Formula & Method & Remark & Formation energy per atom (E$_{form}$) [eV atom⁻¹] \\
\hline
amorphous As40Se53Te7 & ML-r2SCAN+rVV10 & a learned potential made the glass & 0.0 \\
Fe$_{0.61}$Ga$_{0.22}$Hf$_{0.17}$ metallic glass & ML-r²SCAN & a learned potential made the glass & 0.0 \\